Predictions of a model fitted to DFT for possibly hypothetical materials.

Na3Ca2MgTl3F18 in P-1
functional: ML-DFT-HSE06
predicted direct gap Eg,dir with spin-orbit coupling included: 5.09 eV